Machine-learning estimates, not calculations

tetragonal Ba2OTe(001)/tetragonal LaOBr(001) interface
functional: ML-r2SCAN+rVV10
work of separation: 0.2 J/m2

cubic Fe(111)/cubic SrF2(110) interface
functional: ML-r2SCAN+rVV10
remark: this method failed a lab check: work of separation
work of separation: 0.6 J/m2

Tl(0001) bonded to ScN(001)
functional: ML-r2SCAN+rVV10
remark: this method failed its lab check
work of separation: 0.7 J/m2

cubic MgO(100)/tetragonal ZnIn2Se4(100) interface
functional: ML-r2SCAN+rVV10
work of separation: 0.2 J/m2

orthorhombic TaB(010)/cubic KI(100) interface
functional: ML-r2SCAN+rVV10
remark: this method failed a lab check: work of separation
work of separation: 0.5 J/m2

TiSi2(001) [Cmcm]/cubic InP(110) interface
functional: ML-r2SCAN+rVV10
remark: this method failed a lab check: work of separation
work of separation: 1.2 J/m2

cubic ThRh3(100)/orthorhombic Nb5B6(010) interface
functional: ML-r2SCAN+rVV10
work of separation: 5.9 J/m2

orthorhombic HfGe2(010)/orthorhombic Bi2GeO5(100) interface
functional: ML-r2SCAN+rVV10
remark: this method failed a lab check: work of separation
work of separation: 2.7 J/m2

monoclinic NbAs2(001)/cubic HfRu(110) interface
functional: ML-r2SCAN+rVV10
work of separation: 3.6 J/m2

orthorhombic TiSi(001)/cubic Nb3Pt(111) interface
functional: ML-r2SCAN+rVV10
work of separation: 4.3 J/m2

cubic Xe(100)/rhombohedral KErTe2(10-11) interface
functional: ML-r2SCAN+rVV10
work of separation: 0.1 J/m2

cubic MgAg(111)/tetragonal In(101) interface
functional: ML-r2SCAN+rVV10
work of separation: 1.6 J/m2